{"formula": "LiRa2IO6", "sg": "Fm-3m", "xc": "ML-r2SCAN shifted to the HSE06 gap", "estimated absorption onset relative to the band gap [eV]": 0.612}
{"formula": "ZnIn2Te3S", "sg": "P1", "case": "at 300 K", "xc": "ML-r2SCAN+rVV10", "median phonon group velocity (heat-carrying modes) [km/s]": 1.67}
{"formula": "InMn3", "sg": "I4/mmm", "xc": "ML-r²SCAN", "first (lowest) plasmon energy [eV]": 13.4}
{"formula": "FeSn2S5", "sg": "C2/c", "xc": "ML-r²SCAN", "stiffness matrix element C11 [GPa]": 81}